Estimated by a model fitted to DFT

Rh(111)/RuB2(210) stack
functional: ML-r2SCAN+rVV10
remark: this method has passed no lab check, and failed one on pairs that react
ideal work of separation: 4.26 J m-2

C2/m Y2Si2O7(010) on Fm-3m GeTe(100)
functional: ML-r2SCAN+rVV10
ideal work of separation: 0.74 J m-2

I4/mmm La2BiO2(101) on P63/mmc MnSb(10-10)
functional: ML-r2SCAN+rVV10
ideal work of separation: 1.06 J m-2

trigonal Sc2C(0001)/cubic CoAl(110)
functional: ML-r2SCAN+rVV10
ideal work of separation: 3.65 J m-2

tetragonal V8N(110)/face-centered cubic Ni(110)
functional: ML-r2SCAN+rVV10
ideal work of separation: 4.98 J m-2

C15 YRh2(111)/cubic RbCaF3(100)
functional: ML-r2SCAN+rVV10
remark: this method failed a lab check: work of separation
ideal work of separation: 1.26 J m-2

Fm-3m Cs2ZrCl6(110) on Pnma Sr3SiO(010)
functional: ML-r2SCAN+rVV10
ideal work of separation: 0.44 J m-2

bct Pa(110)/tetragonal CuGaS2(101)
functional: ML-r2SCAN+rVV10
remark: this method failed a lab check: work of separation
ideal work of separation: 2.42 J m-2

δ-Ni2Si(001)/CsCl-type HoHg(100)
functional: ML-r2SCAN+rVV10
ideal work of separation: 3.7 J m-2

fluorite-type NiSi2(110)/D022 NbGa3(112)
functional: ML-r2SCAN+rVV10
ideal work of separation: 2.21 J m-2

orthorhombic GeSe(100)/hexagonal Nd2O3(01-11)
functional: ML-r2SCAN+rVV10
ideal work of separation: 0.65 J m-2

cubic SrMg(110)/cubic Mo3Si(110)
functional: ML-r2SCAN+rVV10
ideal work of separation: 2.28 J m-2